Estimates for ideal, clean interfaces

We ran ML-predicted r2SCAN+rVV10 on CoGe2(201) grown on LaMg(110) and found that its work of separation is 2.63 J/m².
When ZrGe2(021) grown on rhombohedral CuAlO2(01-12) is calculated with ML-predicted r2SCAN+rVV10 (remark: this method failed a lab check: work of separation), the work of separation is 0.68 J/m².
When SrNbO3(100) grown on V2MoO8(010) is calculated with ML-predicted r2SCAN+rVV10 (remark: this method failed a lab check: work of separation), the work of separation is 3.08 J/m².
We ran ML-predicted r2SCAN+rVV10 on rock salt-type VC(110) with a Ni(001) overlayer (remark: this method has passed no lab check, and failed one on pairs that react) and found that its work of separation is 4.82 J/m².
When TiSb2(101) grown on AgGaSe2(101) is calculated with ML-predicted r2SCAN+rVV10 (remark: this method failed a lab check: work of separation), the work of separation is 0.97 J/m².
When spinel-type MgAl2O4(001) with a Cu(111) overlayer is calculated with ML-predicted r2SCAN+rVV10 (remark: this method failed a lab check: a work of adhesion's change between two substrates), the work of separation is 0.75 J/m².
When CsS(011) grown on BiTaO4(010) is calculated with ML-predicted r2SCAN+rVV10, the work of separation is 0.69 J/m².
When I4/mmm Mn2Au(110) on Fddd TiSi2(001) is calculated with ML-predicted r2SCAN+rVV10, the work of separation is 3.36 J/m².
When YPt3(100) grown on TaB2(10-11) is calculated with ML-predicted r2SCAN+rVV10, the work of separation is 3.93 J/m².
We ran ML-predicted r2SCAN+rVV10 on SrGd2O4(100) grown on CaZn2P2(0001) and found that its work of separation is 0.7 J/m².
When P63/mmc Tm(10-11) on Pm-3m LaSn3(110) is calculated with ML-predicted r2SCAN+rVV10, the work of separation is 2.53 J/m².
We ran ML-predicted r2SCAN+rVV10 on PtIn2(111) grown on ZrB2(10-11) and found that its work of separation is 1.94 J/m².
When CuAu(101) grown on PbSe(100) is calculated with ML-predicted r2SCAN+rVV10 (remark: this method failed a lab check: work of separation), the work of separation is 1.13 J/m².
When P63/mmc Pr(0001) on I4/mmm Bi2O2Se(112) is calculated with ML-predicted r2SCAN+rVV10 (remark: this method failed a lab check: work of separation), the work of separation is 2.39 J/m².
When Cmcm TiSi2(010) on I4/mmm In(110) is calculated with ML-predicted r2SCAN+rVV10, the work of separation is 1.86 J/m².
When Fd-3m Si(111) on P-3m1 ZrSe2(0001) is calculated with ML-predicted r2SCAN+rVV10, the work of separation is 1.29 J/m².